Estimates for ideal, clean interfaces

[ML-r2SCAN+rVV10] rhombohedral Sb(0001) covered by MAX-phase V₂GaC(101̄0): work of interfacial separation = 0.74 J/m^2
[ML-r2SCAN+rVV10] spinel ZnRh₂O₄(110) covered by 3R-CuCrO₂(11̄02): work of interfacial separation = 1.63 J/m^2